{"compound": "CdF2·2H2O", "space_group": "C2221", "method": "ML-r2SCAN", "mh* [m_0]": 3.3}